We used a machine-learned model to estimate what the named method would give for every value below; these are not calculations or measurements. Some random noise has been added.

Note on C substituting for O and the Ba-on-Mg substitution on neighbouring sites in MgO: pair binding energy (neutral charge states, negative if unbound) with surrogate HSE06 is 1.3 eV.
For the dopant segregation energy (positive if the dopant prefers the semiconductor interior to every interface site) of the BaGe/Si(001) heterointerface hosting a single In atom replacing Si (remark: an idealized interface), surrogate r2SCAN yields -1.76 eV.
For an extra Zr atom between lattice sites at the Ta2C/Ge(111) interface (remark: an idealized interface), we find the surrogate r2SCAN dopant segregation energy to be -1.81 eV.
The short answer is that the surrogate HSE06 complex binding energy (sum of the two neutral formation energies minus that of the neutral pair) for Li on the Ge sublattice and interstitial C on neighbouring sites in SiGe, ordered as zinc blende (the real alloy is random) is 3.7 eV.
With the surrogate HSE06 functional, the pair stabilization energy (energy saved by combining two neutral defects into a neutral complex) for the Ni_i defect and substitutional vanadium on the Ti site side by side in SrTiO3 works out to 0.8 eV.
Q: What is the surrogate r2SCAN interface segregation energy (referenced to the dopant inside the semiconductor, negative if the best interface site attracts it) for one Pt atom in an interstitial position where Rh meets Ge(001) (remark: an idealized interface)? A: about -1.8 eV.
Turning to the first-neighbour pair formed by Si on the O sublattice and the P_Hf substitutional defect in Hf0.5Zr0.5O2 in hafnia's polar orthorhombic form, with Hf and Zr in alternate (001) planes, the surrogate HSE06 association energy (energy released on pairing, with all species neutral) amounts to 5.5 eV.
Note that the surrogate r2SCAN+rVV10 impurity-modified work of separation for the interface between Al(111) and calcium hexaboride-type LaB6(111) containing C at 12.3 atoms per nm² (remark: this method has passed no lab check, and failed one on pairs that react) is about 1.14 J/m2.
If surrogate r2SCAN is used for Al on the Si sublattice where HfH2 (relaxed from COD 2310961) meets Si(001) (remark: an idealized interface), the resulting segregation energy is -1.5 eV.
System: a substitutional P atom at the boundary between SiGe(110) and a film of Hf4CuSi4 (remark: an idealized interface); functional: surrogate r2SCAN; best-site segregation energy (interface minus semiconductor interior): -1.43 eV.
The value we adopt for the surrogate HSE06 neutral complex binding energy of a pair of adjacent defects in SiGe (F-43m) comprising a single Ag atom replacing Si and F on the Ge sublattice is about 2.7 eV.
